Estimates, from a fitted model

For each compound: ML-estimated thermal conductivity [W m⁻¹ K⁻¹]; ML-estimated Young's modulus [GPa]; ML-estimated melting point [K]; ML-estimated energy of formation [eV/atom]
PrSb0.7Bi0.3Se3: 0.495, 58, 1274, -1.2
Ba2CuReO6: 1.62, 109, 1638, -2.3
Nb2MnS6: 5.7, 68, 1345, -1.1
LaOPSe2: 1.67, 52, 1177, -1.8
Mg2.88Fe0.054Sb0.036I0.03Al2Si3O12: 4.32, 236, 1836, -3.2
Sc4In6Cd3S18: 2.16, 66, 1400, -1.2
Al2Ir (Fddd, No. 70): 45.6, 245, 1900, -0.8
Lu2.4Gd0.6Al5O12: 6.6, 269, 2235, -3.7
Bi12La6NiSe2Te9: 0.60, 61, 1260, -0.9
As4In4MgSe: 4.57, 63, 1297, -0.47
Ag2CS2: 0.65, 26.2, 781, 0.06
Ba8GeSn3: 0.498, 29.2, 1262, -0.65
FeAsO3: 3.83, 86, 1183, -1.5
CrGe2: 3.87, 206, 1200, -0.04
YPS: 3.51, 134, 1853, -1.8
Ca4Gd3HoO10: 1.53, 161, 2269, -3.6
Tl3AsTe0.1Se2.9: 0.303, 15.3, 586, -0.31
Ho2S3Tl: 1.44, 72, 1746, -1.9
Ba5In2P6: 1.21, 59, 1480, -1.0
BrCY2: 14.1, 121, 1940, -1.3
CuHg2Se4Zn: 1.10, 54, 1113, -0.38
NdS8Ti6: 1.94, 138, 1927, -1.6
Cd2Ru: 26.3, 113, 1172, 0.09
Cu8GeO6: 1.97, 53, 1330, -0.8